- Si3CBi in Pm-3m: ML-r2SCAN+rVV10 formation energy from the elements 0.26 eV per atom
- TaCuY(10-10) surface in #189: ML-r2SCAN surface energy per unit area 1.52 J/m²
- Ta4MoRh in P4/mmm, neutral Rh vacancy, Rh-rich: ML-r2SCAN ΔE_f 2.60 eV
- In2Au3Sb(001) surface in #11: ML-r2SCAN surface energy per unit area 0.55 J/m²
- Zn3(PO4)2·8H2O in #12: ML-r2SCAN ion-clamped dielectric constant 2.58
- Ru(10-10) deposited on Ru(10-11), coincidence cell 3: ML-r2SCAN+rVV10 (remark: this method failed a lab check) interfacial work of separation 6.11 J/m²
- P63/mmc Nb4AlC3(0001) on P-3m1 HfS2(0001): ML-r2SCAN+rVV10 with HSE06 band edges (remark: this method failed a lab check) n-type SBH 0.20 eV
- MnFr2C5 in #107: ML-r2SCAN+U+rVV10 formation energy from the elements 0.12 eV per atom
- Na4CaC3N6(310) surface in #229: an ML model of the study of adsorption in HSE06 (starting from r2SCAN's structures) E_ads(H) from HSE06 0.30 eV
- PSnTe4 in #194: ML-r2SCAN+rVV10 predicted energy gap 0.00 eV
- amorphous Fe76Hf18Zr6: ML-r2SCAN (remark: a learned potential made the glass; the modulus is about 15% above a fully relaxed glass's) Young modulus 123 GPa
- Fe6Mn2Mg3Sr in #189: ML-r2SCAN predicted energy gap 0.00 eV
- WSi2(110)–GaTe monolayer interface: ML-r2SCAN+rVV10 unrelaxed work of adhesion 0.87 J/m²
- Au4Pd3Cu16Sc in #216: ML-PBEsol bulk modulus 172 GPa
- Al3ErC3(112) surface in #89: ML-r2SCAN+rVV10 (remark: 4f levels left out) ionization potential 4.14 eV
- Au3Pt/a-HfO2 interface: ML-r2SCAN (remark: a learned potential made the glass; this method failed a lab check) gate electrode EWF 5.02 eV
- Ni9O17 in #144: ML-r2SCAN, without spin-orbit coupling, over all directions electron band mass 3.1 mₑ
- Sr3Sb in Pnma: ML-r2SCAN, quasi-harmonic to first order mean linear thermal expansion coefficient at 300 K from r2SCAN 18.6 ppm/K
- Ag4MgSi2Te7 in C2, temperature: 300: ML-r2SCAN average LTC at 300 K excluding isotope scattering, from r2SCAN Boltzmann transport calculations 0.59 W m-1 K-1
- RuO2(101) deposited on TiPtGe(100): ML-r2SCAN+rVV10 (remark: this method failed a lab check) interfacial work of separation 2.89 J/m²
- Ru on 6H-SiC(0001): ML-r2SCAN with HSE06 band edges (remark: this method failed a lab check) n-type SBH 1.69 eV
- amorphous Mg34La25As24Ta17 oxide: ML-r2SCAN (remark: a learned potential made the glass) predicted E_g (with band tails) 3.94 eV
- Fe6RuLaSr2 in #14, neutral vacancy on the iron sublattice, Fe-rich: ML-r2SCAN ΔE_f 0.74 eV
- TiAlYCaO6 in #7: ML-r2SCAN ion-clamped dielectric constant 4.54
- amorphous Y–Si–O–N (22.2 at.% Y, 18.2 at.% Si, 39.3 at.% O and 20.3 at.% N): ML-HSE06 (remark: a learned potential made the glass) predicted E_g (with band tails) 4.21 eV
- LaYO3 in Imma: ML-r2SCAN static dielectric constant 35.9
- Mn8Co2C in P4/mmm: ML-HSE06 predicted energy gap 0.00 eV
- amorphous Sn–Zr–W–O (18.2 at.% Sn, 7.5 at.% Zr, 5.7 at.% W and 68.6 at.% O): ML-r2SCAN (remark: a learned potential made the glass) static dielectric constant 15.7
- tin dichloride in #62, interstitial hydrogen atom: an ML model of the study of a defect (r2SCAN+rVV10, against HSE06's band edges) (remark: further charges may be stable) energy of formation of the defect with the Fermi energy at the gap centre, in the growth limit that favours it 1.57 eV
- MgZn2MnS4 in I-42m: ML-r2SCAN bulk modulus 69 GPa
- Dy5SiS5(71-2) surface in #8: ML-r2SCAN+D4 work function Φ 3.10 eV
- Ga3CuCo2 in #123: ML-r2SCAN free-carrier plasma frequency 4.83 eV